Sc<sub>2</sub>Co<sub>12</sub>B<sub>7</sub> (space group P-6, #174) by ML-r2SCAN -> bare plasma frequency ω<sub>pl</sub> 1.9 eV
a-Sb<sub>52</sub>Te<sub>31</sub>S<sub>17</sub> by ML-r2SCAN+rVV10 (remark: a learned potential made the glass) -> Young's modulus 23 GPa
monolayer MoSSe (Se side down) on Ta2Se by ML-r2SCAN+rVV10 with HSE06 band edges (remark: this method failed a lab check) -> Schottky barrier Φ<sub>n</sub> 0.4 eV
(0001) Ba<sub>10</sub>(TiO<sub>4</sub>)<sub>6</sub>S surface (space group P-3, #147), from the bulk band edges by ML-HSE06 -> VBM depth below vacuum 4.8 eV
SrCaGe(100) (Pnma) covered by ScRh<sub>3</sub>(111) (Pm-3m) by ML-r2SCAN+rVV10 with HSE06 band edges (remark: this method failed a lab check) -> Schottky barrier Φ<sub>n</sub> 0.3 eV
WSi<sub>2</sub>(110) (I4/mmm) on BaMoO<sub>4</sub>(001) (I4<sub>1</sub>/a) by ML-r2SCAN+rVV10 (remark: this method failed a lab check) -> interface separation energy 1.0 J m⁻²
Na3Eu(SnO3)3 (space group Ama2) by ML-r2SCAN and HSE06 -> low-frequency dielectric constant 13
Cu2MnSnTe2S2 (space group Fmm2) by ML-QSGW -> estimated bandgap energy 1.1 eV
a-La<sub>2</sub>O<sub>3</sub>-Ta<sub>2</sub>O<sub>5</sub>-TiO<sub>2</sub>-SiO<sub>2</sub> (24.6 mol% TiO<sub>2</sub>, 22.3 mol% Ta<sub>2</sub>O<sub>5</sub> and 21.5 mol% SiO<sub>2</sub>, balance La<sub>2</sub>O<sub>3</sub>) by ML-r2SCAN (remark: a learned potential made the glass) -> ε(0) 20
Mg3GaAs3 (space group P-1) by ML-DD-r2SCANH with spin-orbit coupling -> estimated bandgap energy 1.4 eV
GaSb<sub>0.375</sub>As<sub>0.625</sub>/Al<sub>0.5</sub>In<sub>0.5</sub>P interface, pseudomorphic on InP(110) by ML-HSE06 + spin-orbit coupling (remark: this method failed a lab check) -> E<sub>v</sub>(GaAs<sub>0.625</sub>Sb<sub>0.375</sub>) - E<sub>v</sub>(In<sub>0.5</sub>Al<sub>0.5</sub>P) 0.9 eV
(110) Rh<sub>3</sub>Ir surface (space group Pm-3n, #223) by ML-r2SCAN -> E<sub>vac</sub> − E<sub>F</sub> 4.8 eV
(10-1) GeSnO<sub>3</sub> surface (space group P2<sub>1</sub>/m, #11), from the bulk band edges by ML-r2SCAN+rVV10 -> VBM depth below vacuum 5.6 eV
PmTa2O6F (space group P43212) by ML-r2SCAN -> formation energy per atom -3.4 eV per atom
Ti<sub>2</sub>N/Ge(001) metal-semiconductor junction by ML-r2SCAN with HSE06 band edges (remark: this method failed a lab check) -> Schottky barrier Φ<sub>n</sub> 0.5 eV
a-Te<sub>57</sub>Ge<sub>23</sub>S<sub>20</sub> by ML-r2SCAN+rVV10 (remark: a learned potential made the glass) -> Young's modulus 19 GPa
Cu(OH)F (space group P2<sub>1</sub>2<sub>1</sub>2<sub>1</sub>, #19) by ML-r2SCAN -> elastic shear modulus 34 GPa
NaAg2TaSeS3 (space group Pmn21) by ML-r2SCAN+rVV10 -> elastic shear modulus 7 GPa
a-HfO<sub>2</sub>-B<sub>2</sub>O<sub>3</sub>-SrO-Al<sub>2</sub>O<sub>3</sub> (34.2 mol% SrO, 17.8 mol% B<sub>2</sub>O<sub>3</sub> and 13.8 mol% Al<sub>2</sub>O<sub>3</sub>, balance HfO<sub>2</sub>) by ML-r2SCAN with HSE06's shift (remark: a learned potential made the glass; this method failed a lab check) -> estimated Tauc-plot optical bandgap 5.9 eV
As2S3 (space group P-1) by ML-r2SCAN -> elastic shear modulus 7 GPa
Sc3Al4In9N16 (space group Pbam), (100) surface by ML-r2SCAN -> VBM depth below vacuum 4.9 eV
Ag<sub>9</sub>GaS<sub>6</sub> (space group P2/c, #13) by ML-r2SCAN -> elastic shear modulus 12 GPa
a-Y<sub>0.87</sub>Bi<sub>0.13</sub>O<sub>1.5</sub> by ML-r2SCAN with HSE06's shift (remark: a learned potential made the glass; this method failed a lab check) -> estimated Tauc-plot optical bandgap 3.9 eV
film of ScNiSb(110) (F-43m) on LuPO<sub>4</sub>(100) (I4<sub>1</sub>/amd) by ML-r2SCAN+rVV10 with HSE06 band edges -> E<sub>v</sub>(ScNiSb) - E<sub>v</sub>(LuPO<sub>4</sub>) 5.0 eV